Estimates, from a fitted model

Columns: ML-estimated shear modulus [GPa]; ML-estimated melting temperature T_m [kelvin]; ML-estimated coefficient of thermal conductivity [W/(m K)]
V0.995Fe0.005HO2: 64 1457 7.7
CuZnSm2 [P21/m, monoclinic]: 20.4 965 8.6
CaSiC6: 70 1774 33.1
Cr4La6O15: 87 2539 3.76
Sm0.98La0.02: 19.3 1334 7.9
BeAl1.9917Cr0.0067Mn0.0006Fe0.001O4: 161 2188 28.9
Co3Te4O10Br2: 21.1 1018 1.58
Zr2Ba2RbF13: 18.8 1024 1.15
Pt2Y2O7: 91 2078 6.7
Ba0.42Ni4Sb10.8Sn1.2 [Im-3, cubic]: 43.0 1035 12.8
Cd5Gd [P6/mmm, hexagonal]: 27.8 1074 24.2
silicon mononitride (SiN): 78 1840 101
Sm6O: 28.2 1472 5.3
Zn3Si3BN7: 117 1866 8.2
CoFeO3: 91 1670 11.1
Ni0.99Co0.01Ge: 63 1109 39.2